Estimates from a network trained on simulations for materials that may not exist

Y15Zn3Ni6Sb14 (space group P1, triclinic) was studied in ML-r²SCAN, where its cohesive energy equals 4.43 eV/atom.

Y2Mn2O3S2 (space group I-4m2, tetragonal) was studied in ML-r²SCAN, where its cohesive energy equals 5.79 eV/atom.

Ca3Mg3Sc2Mn2 (space group I-4, tetragonal) was studied in ML-r²SCAN, where its cohesive energy equals 2.58 eV/atom.

Within ML-r²SCAN, Li5C18P (space group P-6m2, hexagonal) is found to have a cohesive energy of 6.40 eV/atom.

Zr2LaIrO6 (space group R-3) was studied in ML-r²SCAN, where its cohesive energy equals 6.94 eV/atom.

Within ML-r²SCAN, Sc6Au2O (space group P21/c, monoclinic) is found to have a cohesive energy of 4.99 eV/atom.

NaNbTe3 (space group C2/c, monoclinic) was studied in ML-r²SCAN, where its cohesive energy equals 3.44 eV/atom.

Within ML-r²SCAN, NiPd2Rh5 (space group I4/mmm, tetragonal) is found to have a cohesive energy of 4.94 eV/atom.